Approximate values: calculated results with some random noise added.

What does approximate HSE06 hybrid DFT give for the binding energy for neutral defects (energy released on pairing) of the complex formed by a Zr-for-Y substitution and the O self-interstitial (Zr_Y–O_i) in cubic Y2O3 (Ia-3, no. 206)? about 3.4 eV.
Using approximate HSE06 hybrid DFT, we find that the binding energy for neutral defects (energy released on pairing) for Si on Sc's site next to a vacancy of Sc in cubic Sc2O3 (Ia-3) is 4.41 eV.
For F on O's site next to Hf on In's site in InGaZnO4 (P2/m, an ordered alloy), the approximate HSE06 hybrid DFT binding energy for neutral defects (energy released on pairing) is -0.11 eV.
For a system consisting of the complex formed by a C-for-Si substitution and a F-for-O substitution (CSi–FO) in low quartz (SiO2) (remark: the host may rearrange around F_O(0)), the approximate HSE06 hybrid DFT binding energy for neutral defects (energy released on pairing) is 2.07 eV.
When the complex formed by an Al-for-Si substitution and the N vacancy (AlSi–VN) in sinoite (Si2N2O) (remark: Al_Si–v_N can rearrange into a lower defect; v_N(0) can rearrange into a lower defect; v_N can rearrange into a lower defect) is treated with approximate HSE06 hybrid DFT, the binding energy for neutral defects (energy released on pairing) is about 3.59 eV.
The entry for the complex formed by a N-for-O substitution and a Zr-for-La substitution (NO–ZrLa) in A-type La2O3 (remark: a level of Zr_La(0) may be missing) records the approximate HSE06 hybrid DFT binding energy for neutral defects (energy released on pairing) as 3.13 eV.
Checked the approximate HSE06 hybrid DFT binding energy for neutral defects (energy released on pairing) for Sb on Si's site next to a vacancy of Si in diamond cubic Si (Fd-3m) and got 1.96 eV.
What does approximate HSE06 hybrid DFT give for the binding energy for neutral defects (energy released on pairing) of the complex formed by the H interstitial and the H interstitial (H_i–H_i) in monoclinic HfO2? about 4.1 eV.
Entry for the complex formed by a Hf-for-Al substitution and a Ti-for-Al substitution (HfAl–TiAl) in 2H-AlN: approximate HSE06 hybrid DFT binding energy for neutral defects (energy released on pairing) = 0.55 eV.
Within the approximate HSE06 hybrid DFT approximation, the binding energy for neutral defects (energy released on pairing) for the complex formed by a S-for-As substitution and a Si-for-As substitution (SAs–SiAs) in cubic GaAs takes the value about 1.89 eV.
With the approximate HSE06 hybrid DFT functional, the binding energy for neutral defects (energy released on pairing) for the complex formed by a Sn-for-In substitution and a Zr-for-In substitution (SnIn–ZrIn) in cubic In2O3 works out to -0.67 eV.
For reference, the approximate HSE06 hybrid DFT binding energy for neutral defects (energy released on pairing) for the complex formed by a B-for-Ge substitution and the Ge vacancy (BGe–VGe) in zinc-blende Si0.5Ge0.5 (compositionally ordered alloy) (remark: B_Ge–v_Ge(0) can rearrange into a lower defect; v_Ge(0) can rearrange into a lower defect) is about 0.5 eV.
With the approximate HSE06 hybrid DFT functional, the binding energy for neutral defects (energy released on pairing) for the complex formed by an Al-for-Si substitution and a N-for-O substitution (AlSi–NO) in HfSiO4 (I41/amd, no. 141) works out to about 1.25 eV.
Turning to the complex formed by a vanadium-for-Si substitution and the C vacancy in 4H-SiC, the approximate HSE06 hybrid DFT binding energy for neutral defects (energy released on pairing) amounts to about 2.85 eV.
Checked the approximate HSE06 hybrid DFT binding energy for neutral defects (energy released on pairing) for the complex formed by a Mg-for-Hf substitution and a N-for-O substitution (MgHf–NO) in HfO2 (Pca21, no. 29) (remark: the host may rearrange around Mg_Hf–N_O(0); the host may rearrange around Mg_Hf(0)) and got 3.50 eV.
